## P6₃/mmc Nb₂AlC(101̄0) deposited on Pm3̄m ScF₃(110)
ML-r2SCAN+rVV10 results
remark: this method failed a lab check
work of separation (WoS): 0.7 J m-2

## P3121 Te(10-10) on Imm2 SrSi6N8(010)
ML-r2SCAN+rVV10 results
remark: this method failed a lab check
work of separation (WoS): 0.6 J m-2

## P42/nmc ZrO2(101) on Fm-3m NdN(100)
ML-r2SCAN+rVV10 results
remark: this method failed a lab check
work of separation (WoS): 1.4 J m-2

## Pm-3n V3Sn(100) on F-43m VFeSb(100)
ML-r2SCAN+rVV10 results
remark: this method failed a lab check
work of separation (WoS): 3.8 J m-2

## P3₁21 Te(101̄0) deposited on Pm3̄m SrTiO₃(110)
ML-r2SCAN+rVV10 results
remark: this method failed a lab check
work of separation (WoS): 0.3 J m-2

## I4/mmm TiAl₃(001) deposited on P6₃/mmc Cr₂AlC(0001)
ML-r2SCAN+rVV10 results
remark: this method failed a lab check
work of separation (WoS): 5.0 J m-2

## Pnma Ru₄Si₃(001) deposited on Fm3̄m ZrO₂(111)
ML-r2SCAN+rVV10 results
remark: this method failed a lab check
work of separation (WoS): 1.3 J m-2

## P6/mmm ThNi₂(101̄0) deposited on I4̄2d CuGaS₂(110)
ML-r2SCAN+rVV10 results
remark: this method failed a lab check
work of separation (WoS): 2.6 J m-2

## Fm-3m HoN(100) on C2221 BaNb2O6(021)
ML-r2SCAN+rVV10 results
remark: this method failed a lab check
work of separation (WoS): 0.9 J m-2

## I4̄2d ZnSnAs₂(110) deposited on Fm3̄m Tl₂PtCl₆(110)
ML-r2SCAN+rVV10 results
remark: this method failed a lab check
work of separation (WoS): 0.4 J m-2

## Pnma YScO3(110) on Cmc21 Zn2PN3(100)
ML-r2SCAN+rVV10 results
remark: this method failed a lab check
work of separation (WoS): 1.8 J m-2

## Im3̄m Li(110) deposited on I4̄2m Cu₂ZnGeSe₄(001)
ML-r2SCAN+rVV10 results
remark: this method failed a lab check
work of separation (WoS): 1.9 J m-2